ML estimates (not calculations)

According to ML-r²SCAN+rVV10 with HSE06 band edges, P63/mmc BN(0001) on R-3 ZnPtF6(12-32) has a band offset VBM(film) − VBM(substrate) of 3.07 eV.